Estimated by a model fitted to DFT

[ML-DFT-HSE06] gallium mononitride (GaN), chromium–vacancy defect pair (Cr_{i}–V_{N}): binding energy Eb (energy cost of separating the pair) for Fermi level in the middle of the gap = 0.71 eV
[ML-predicted DFT-HSE06] 4H-carborundum [#186], cobalt–aluminum defect pair (Co_{i}–Al_{Si}): binding energy Eb (energy cost of separating the pair) for Al_{Si}^- + Co_{i}^+ → (Al_{Si}–Co_{i})^0 = 0.78 eV